# Surrogate-model predictions for materials that may not exist (not calculations)

With ML-r2SCAN, we obtain for a neutral Nb monovacancy in ZrNb$_7$ (space group R$\bar{3}$m, #166) (under niobium-rich conditions) a defect formation energy of 2.32 eV.
Calculations on amorphous Y1O1.29N0.14 on 4H-SiC with ML-r2SCAN with hybrid band edges (remark: a learned potential made the glass; this method failed a lab check) yield an electron barrier of -0.15 eV.
With ML-r2SCAN+U and HSE06, we obtain for RuAc$_7$O$_{12}$ (space group P1, #1) an electronic permittivity of 4.05.
Calculations on Bi$_2$NiHfO$_6$ (space group P2$_1$/c, #14) with ML-r2SCAN+U yield a shear modulus of 69 GPa.